Compound & Space group & Theory & Optical birefringence at 589 nm \\
\hline
Ba$_{5}$OSe$_{4}$ & I4, No. 79 & ML-r²SCAN+rVV10 shifted to the HSE06 gap & 0.0138 \\